Sr$_{2}$CrO$_{5}$ (101) surface in Pnma, No. 62, from the bulk band edges by ML-HSE06 hybrid DFT => ionization potential 6.28 eV